Rough figures, taken from calculations and perturbed at random

1. β-Ga2O3, lithium substituting for gallium: approximate HSE06 transition level below conduction band (-1/-2) 2.61 eV
2. zinc-blende CdTe, nearest-neighbor pair of P in place of one Te atom and As on the Te site: approximate HSE06 complex binding energy with E_F at mid-gap -0.27 eV
3. α-Al2O3, complex of a C_Al substitution and a La_Al substitution: approximate HSE06 (remark: C_Al–La_Al(-3) has rearranged away from the named sites; the host may rearrange around C_Al(-3)) binding energy (positive if they attract) (C_Al(-3) + La_Al(0) → C_Al–La_Al(-3)) 0.73 eV
4. wurtzite AlN in P63mc, nearest-neighbor pair of a vacancy on the N site and an Y atom occupying an Al site: approximate HSE06 thermodynamic charge transition level (-1/-2) from the valence band 4.83 eV